Learned estimates of DFT results (not first-principles results).

[ML-r²SCAN on a learned potential's paths] Ni4Cu3Al (I4/mmm), Ni migration by the interstitial mechanism, path: the easiest: migration barrier = 0.25 eV
[ML-r²SCAN+rVV10 with HSE06 band edges] Pt (100)/1L-PdS2 contact (remark: this method failed a lab check): electron barrier = 0.73 eV